# Surrogate-model predictions for real and hypothetical materials

When the interface between Zn(0001) and MoO2(−101) is calculated with ML-r²SCAN+rVV10 (remark: this method failed a lab check), the work of separation is 0.62 J/m².
We ran ML-r²SCAN+rVV10 on the interface between Au(111) and ZrC(001) (remark: this method failed a lab check) and found that its work of separation is 2.03 J/m².
We ran ML-r²SCAN+rVV10 on the interface between CoAl(110) and MgSiN2(100) (remark: this method failed a lab check) and found that its work of separation is 2.18 J/m².
We ran ML-r²SCAN+rVV10 on the interface between Al3Sc(111) and ZrN(001) (remark: this method failed a lab check) and found that its work of separation is 1.91 J/m².
We ran ML-r²SCAN+rVV10 on La(001) on TiO2(101) (anatase structure) (remark: this method failed a lab check) and found that its work of separation is 2.18 J/m².
We ran ML-r²SCAN+rVV10 on Co(0001) on Re-ended ReB2(0001) (rhenium diboride structure) (remark: this method failed a lab check) and found that its work of separation is 5.03 J/m².
When the interface between AgMg(110) and tetragonal zirconia-structured ZrO2(001) is calculated with ML-r²SCAN+rVV10 (remark: this method failed a lab check), the work of separation is 1.14 J/m².
We ran ML-r²SCAN+rVV10 on Ba(110) on B-ended ReB2(0001) (rhenium diboride structure) (remark: this method failed a lab check) and found that its work of separation is 2.14 J/m².
When the interface between Pt(001) and LaB6(111) is calculated with ML-r²SCAN+rVV10 (remark: this method failed a lab check), the work of separation is 3.49 J/m².
We ran ML-r²SCAN+rVV10 on the interface between Au(001) and Al-ended Ti2AlC(0001) (remark: this method failed a lab check) and found that its work of separation is 3.21 J/m².
When the interface between Pb(001) and graphite-structured C(0001) is calculated with ML-r²SCAN+rVV10 (remark: this method failed a lab check), the work of separation is 0.34 J/m².
We ran ML-r²SCAN+rVV10 on the interface between Pb(001) and CoSi(001) (remark: this method failed a lab check) and found that its work of separation is 1.52 J/m².
When the interface between NiAl(110) and α-cristobalite-structured SiO2(111) is calculated with ML-r²SCAN+rVV10 (remark: this method failed a lab check), the work of separation is 0.66 J/m².
When the interface between Al(001) and Pd2Si(11−21) is calculated with ML-r²SCAN+rVV10 (remark: this method failed a lab check), the work of separation is 2.68 J/m².
When the interface between AgMg(110) and LaPO4(010) is calculated with ML-r²SCAN+rVV10 (remark: this method failed a lab check), the work of separation is 0.64 J/m².
When the interface between CuPd(110) and LiGaO2(100) is calculated with ML-r²SCAN+rVV10 (remark: this method failed a lab check), the work of separation is 1.75 J/m².